HoSeO3Cl (Pnma, No. 62), (001) surface plane, from the bulk band edges by ML-DFT-HSE06 (remark: 4f levels left out) -> ionization potential 8.47 eV
GeS (P2_13, No. 198), (100) surface plane, from the bulk band edges by ML-DFT-HSE06 -> ionization potential 5.51 eV
Y2S3 (Fddd, No. 70), (012) surface plane, from the bulk band edges by ML-DFT-HSE06 -> ionization potential 6.24 eV
Ca3As4O20 (P-1, No. 2), (010) surface plane, from the bulk band edges by ML-DFT-HSE06 -> ionization potential 8.84 eV